Estimates, from a fitted model

Students should remember that Mg8Sn3Si has an ML-estimated total thermal conductivity of 0.040 W/(cm K).